## Ge2La2Sn in P4/mbm, (210) face
an ML model of the study of adsorption in HSE06+D4 (starting from r²SCAN's structures) results
adsorption energy of N by HSE06+D4: -0.65 eV

## N4Pa3Sb in R-3m, (01-15) face
ML-r²SCAN results
surface energy: 1.08 J/m2

## Ga in I4/mmm, dilute S solute
ML-r²SCAN results
heat of solution from its element: 0.49 eV

## a-Cr17Si35B12N36 (at.%, 2.865 g/cm3)
ML-r²SCAN+rVV10 results
remark: a learned potential made the glass
formation energy: -0.58 eV/atom

## interface of ZnCdS (37.5% Zn) with In0.5Ga0.5As0.25P0.75 (substrate: GaSb(110))
ML-HSE06+SOC results
remark: this method failed a lab check
hole barrier from the first layer into the second: -1.01 eV

## Mo3Os2Sn in P4132
ML-r²SCAN results
bulk modulus: 277 GPa

## a-ZrO2–Al2O3–HfO2–SiO2 (64.4 mol% ZrO2, 11.1 mol% Al2O3, 20 mol% HfO2, 4.4 mol% SiO2)
ML-r²SCAN with HSE06's shift results
remark: a learned potential made the glass; this method failed a lab check
estimated Tauc gap: 5.27 eV

## MgPRh in P2/m
ML-r²SCAN results
estimated band gap: 0.00 eV